Estimated by a model fitted to DFT

Compound & Space group & Case & Functional & Remark & Result \\
\hline
ZnO & P63mc & Zn-site Nb with an adjacent Zn vacancy in the -2 charge state, wurtzite & surrogate r2SCAN & - & long-range migration barrier 1.38 eV \\
Hf0.5Zr0.5O2 in hafnia's polar orthorhombic form, with Hf and Zr in alternate (001) planes & - & nearest-neighbor pair of a Sc_Hf substitution and P at an O site & ML-estimated HSE06 & - & binding energy associated with P_O(+1) + Sc_Hf(-1) → P_O–Sc_Hf(0) 0.5 eV \\
alpha-Al2O3 & - & La_Al-Ta_Al complex & surrogate HSE06 & - & binding energy associated with La_Al(0) + Ta_Al(-1) → La_Al–Ta_Al(-1) 0.66 eV \\
rhombohedral LaAlO3 & R-3c & Re_La-Sc_La complex & ML-HSE06 & shallow levels aren't counted & +1/0 thermodynamic level (from VBM) 3.68 eV \\
rock-salt MgO & - & La on the Mg sublattice as a nearest neighbour of the N_O substitutional defect & ML-HSE06 & - & binding energy with pair and constituents neutral 4.75 eV \\
α-quartz SiO2 & - & Mg on Si's site next to a vacancy of Si & estimated HSE06 & shallow levels aren't counted & energy of the 0/-1 transition above the valence band top 2.92 eV \\
beta-Si3N4 & - & Fe_Si-V_N pair & surrogate HSE06 & - & binding energy of the -1 complex 2.55 eV \\
alpha-Ge & - & B_Ge-Na_i complex & ML-predicted HSE06 & - & E_B (neutral) 1.01 eV \\
4H-SiC & P63mc & Co_i defect and an extra Si atom between lattice sites on neighbouring sites & surrogate HSE06 & shallow levels aren't counted & 0/-1 ionization level above the VBM 2.59 eV \\
GeO2 & P3121 & Cr in interstitial configuration in charge state 0, α-quartz & ML-estimated r2SCAN & - & migration barrier 0.66 eV \\
monoclinic zirconia & P21/c, monoclinic & complex of a Ge-for-Zr substitution and interstitial vanadium & ML-DFT-HSE06 & shallow levels aren't counted & (2−/−) level's depth below the conduction band minimum 0.59 eV \\
hexagonal La2O3 & P-3m1 & substitutional Ti on the La sublattice next to the La vacancy & estimated HSE06 & shallow levels aren't counted & 0/-2 thermodynamic level (from VBM) 1.56 eV \\